Estimated by a model fitted to DFT

Crystal	Symmetry	Case	Theory	Remark	Result
4H-SiC	P6₃mc, No. 186	(V_C + Clᵢ) complex	estimated HSE06	shallow levels aren't counted	transition level ε(3+/2+) measured from the VBM 0.55 eV
monoclinic HfO₂	-	(Y_Hf + V_Hf) complex	ML-predicted HSE06	shallow levels aren't counted	acceptor ionization energy (0/-) 1.11 eV
diamond cubic Si	Fd-3m, No. 227	(B_Si + Pd_Si) complex	ML-predicted HSE06	shallow levels aren't counted	transition level ε(+/0) measured from the VBM 0.31 eV
beta-Si₃N₄	-	(Lu_Si + V_N) complex	surrogate HSE06	shallow levels aren't counted	transition level ε(2+/0) measured from the VBM 1.22 eV
CuAu-type InGaAs₂	-	(C_As + Na_Ga) complex, alloy in an ordered configuration	ML-HSE06	shallow levels aren't counted	acceptor ionization energy (0/-) 0.13 eV
theta-Al₂O₃	-	(N_O + S_O) complex	estimated HSE06	shallow levels aren't counted	transition level ε(4+/3+) measured from the VBM 0.01 eV
zinc-blende GaP	F-43m, No. 216	(Zn_Ga + Nᵢ) complex	estimated HSE06	shallow levels aren't counted	transition level ε(-/2-) measured from the VBM 1.62 eV
alpha-quartz SiO₂	P3₂21, No. 154	(Hᵢ + Kᵢ) complex	ML-predicted HSE06	shallow levels aren't counted	transition level ε(2+/0) measured from the VBM 3.71 eV